Calculated results with some random noise added

Formula & Symmetry & Case & Method & Remark & Migration barrier in all three dimensions [eV] \\
\hline
yttrium oxide Y2O3 & #206 & Pd interstitial migration, bixbyite, 2+ charge state, unpaired electrons: 2 & approximate r2SCAN & If the spin changes on the way, to 0 unpaired electrons, the barrier in r2SCAN could be as low as 1.27 eV; If the spin changes on the way, to 0 unpaired electrons, the barrier in HSE06 could be as low as 1.28 eV & 1.98 \\